# Machine-learning estimates for possibly hypothetical materials

Ni(111)–ML Sb2Te3 interface; ML-r2SCAN+rVV10 with HSE06 band edges (remark: this method failed a lab check); n-SBH -0.3 eV
Rb2AgCrSe4 (#70); ML-r2SCANh; formation energy per atom -0.8 eV atom⁻¹
Li4TaMn3CoO11 (#15); ML-r2SCAN+U (remark: without LO-TO splitting); highest phonon wavenumber at q = 0 (without LO–TO splitting) 732 cm⁻¹
amorphous (Si0.72Ge0.19Sn0.09)O2; ML-r2SCAN meta-GGA (remark: a learned potential made the glass); total dielectric constant (electronic + ionic) 4.6
TaGa2Ge2 (Pmma), (001) surface; ML-RPBE; DFT (RPBE) adsorption energy for O* 0.2 eV
ZnTiO3(0001) grown on Nb2O5(001); ML-r2SCAN+rVV10 with HSE06 band edges; valence band offset Ev(ZnTiO3) − Ev(Nb2O5) 1.0 eV
SrMnSn2Se4 (#10); ML-r2SCAN+rVV10; conduction-band effective mass 0.3 m₀
Fr2K2FeBiO5 (#2); ML-r2SCAN+U and HSE06; high-frequency dielectric constant 3.3
LiScS2 (#156), Cu-for-Li substitution; ML-HSE06 hybrid DFT (remark: further charges may be stable); (+/0) charge transition level above the VBM 0.3 eV
Ca2Nb5O9 (P4/mmm), O migration by the interstitial mechanism, path: the easiest; ML-r2SCAN on a learned potential's paths; migration barrier Em 0.6 eV
junction between β-AlGaO3 and β-AlInxGa1−xO3 (x = 0.5), strained to β-Al0.75Ga1.25O3 (001); an ML model of a dielectric-dependent hybrid with spin–orbit coupling (remark: this method failed a lab check); conduction band offset Ec(β-AlIn0.5Ga0.5O3) − Ec(β-AlGaO3) -0.9 eV
CdSiAsP (#24); ML-r2SCAN+rVV10; mean κ_lat at 300 K with no phonon–isotope scattering (r2SCAN phonon BTE) 9 W/(m K)
Ca3In2Ge4 (#12); ML-r2SCAN meta-GGA; bulk elastic modulus 49 GPa
Cs5SnP3 (#12), Au interstitial defect; an ML model of the study of a defect (r2SCAN, against HSE06's band edges) (remark: further charges may be stable); ΔHf of the defect at EF = E_VBM + Eg/2 in its most favorable growth limit 1.0 eV
junction between KTaxNb1−xO3 (x = 0.25) and Ba0.5Sr0.5Zr0.5Sn0.5O3, strained to PrScO3 (001); an ML model of a dielectric-dependent hybrid with spin–orbit coupling (remark: this method failed a lab check); conduction band offset Ec(Ba0.5Sr0.5Zr0.5Sn0.5O3) − Ec(KTa0.25Nb0.75O3) 3.2 eV
amorphous silicon-selenium-sulfur (32 at.% Si, 44 at.% Se and 24 at.% S); an ML model of a learned potential; mass density 2.6 g cm⁻³
amorphous Si-Ti-B-O (cation ratio Si:Ti:B = 56:27:17); ML-r2SCAN+rVV10 (remark: a learned potential made the glass); mass density 2.5 g cm⁻³
CaMg4AlGa2Cu7Si2 (#38); ML-r2SCAN meta-GGA; plasma energy ħω_p 4.6 eV
junction between InxGa1−xAs (x = 0.25) and Si1−xGex (x = 0.34375), strained to GaAs (110); ML-HSE06 with spin–orbit coupling (remark: this method failed a lab check); valence band offset Ev(In0.25Ga0.75As) − Ev(Si0.65625Ge0.34375) 0.0 eV
BiIn2Te4 (#87); ML-HSE06 hybrid DFT; estimated bandgap 1.3 eV
Zn0.4375Mg0.5625Se/Zn0.4375Mg0.5625S0.1875Se0.8125 on Zn0.1875Mg0.8125S(001); ML-HSE06 with spin–orbit coupling (remark: this method failed a lab check); conduction band offset Ec(Zn0.4375Mg0.5625S0.1875Se0.8125) − Ec(Zn0.4375Mg0.5625Se) 0.0 eV
LuZnHf2O5N (#4); ML-r2SCANh; formation energy per atom -3.1 eV atom⁻¹
V3O5F3 (#9), (010) face, from the bulk band edges; ML-HSE06 hybrid DFT; IP 8.3 eV
CdCo/a-ZrO2 interface, interfacial oxygen 2 nm⁻²; ML-r2SCAN meta-GGA (remark: a learned potential made the glass; this method failed a lab check); WF_eff 4.3 eV
GaN(10-10)/PdSi interface; ML-r2SCAN with HSE06 band edges (remark: this method failed a lab check); n-SBH 0.8 eV
BeSe(110) grown on MnPS3(001); ML-r2SCAN+rVV10 with HSE06 band edges; valence band offset Ev(BeSe) − Ev(MnPS3) 0.5 eV
CoSi2(111)–ML BiOI interface; ML-r2SCAN+rVV10 with HSE06 band edges (remark: this method failed a lab check); n-SBH 0.1 eV
amorphous SiO2/HfO2 with an oxide layer of 50% Sc and 50% W; ML-r2SCAN meta-GGA (remark: a learned potential made the glass; this method failed a lab check; the HfO2 is largely crystalline); Vt shift -0.14 V
Fe(100)–ML MoSe2 interface; ML-r2SCAN+rVV10; rigid work of separation 1.2 J/m2
zinc germanate (#122), As-for-Ge substitution, at the defect's most favorable μ limit; ML-r2SCAN with HSE06 band edges (remark: further charges may be stable); ΔHf (EF = E_VBM + Eg/2) -0.7 eV
crystalline Ir3Be/a-Al2O3 interface, interfacial oxygen 7 nm⁻²; ML-r2SCAN meta-GGA (remark: a learned potential made the glass); unrelaxed work of adhesion 2.1 J/m2
amorphous Al43B43Hf14 oxide; ML-r2SCAN+rVV10 (remark: a learned potential made the glass); energy of formation ΔEf -3.0 eV atom⁻¹